Output of a DFT surrogate for real and hypothetical materials

ML-r2SCAN+rVV10 run on Cu2GeSe3(010) on top of NdOCl(001) (remark: this method failed a lab check) finished: work of separation = 0.28 J/m^2
ML-r2SCAN+rVV10 run on InP(100) on top of SnO2(110) (remark: this method failed a lab check) finished: work of separation = 1.41 J/m^2
ML-r2SCAN with HSE06's shift run on amorphous Si80Ga20 oxynitride with 19% N (remark: a learned potential made the glass; this method failed a lab check) finished: estimated Tauc gap = 5.04 eV
ML-r2SCAN run on YMg7Ga2Ag4Pd5Au (P4/mmm) finished: formation energy = -0.52 eV/atom